Estimates, from a fitted model

# ML-estimated θ_D [kelvin]; ML-estimated formation enthalpy [eV atom⁻¹]; ML-estimated total thermal conductivity [W/(m K)]; ML-estimated atomic volume [Å³]
Be3Al2Ge6O18 602 -2.46 7.6 12.0
Y3InSe6 231 -1.74 1.1 26
Ta0.3Mo0.7B2 681 -0.47 47 8.7
Mo5Si2.2P0.8 446 -0.42 14 14.1
Ta2PtC 325 -0.67 21 13.8
Cd0.97Pd0.03 196 -0.04 78 21
GdCuPb 247 -0.47 2.7 23
Ba0.25Ca0.75Fe4As3 305 -0.39 2.5 16.7
Pt0.6Be0.4 327 -0.57 45 12.2
Os0.89Ru0.11AsS 434 -0.45 11 16.1
LaZn4RhO2 322 -1.39 16 14.9
ZnSiAs1.96P0.04 351 -0.25 11 21
Li7Si3 546 -0.25 19 15.6
MgNi2Pb 236 -0.12 44 15.1
Hf4OPd2 184 -1.27 2.3 16.8
MnRu2 427 -0.03 27 13.5
In2N 256 0.04 19 18.3
Nb0.8Pt0.2 339 -0.32 16 17.3
CoSn3 273 -0.11 14 21
Sm0.8La0.2Ru4As12 351 -0.49 3.1 18.2
Hf0.3Zr0.7O2 536 -3.83 4.9 11.6
Pr0.85Ir3.2Ni0.8As12 315 -0.52 3.1 18.5
Mo5P0.56B2.44 510 -0.39 23 12.0
NdBaNiO4 353 -2.67 3.0 13.7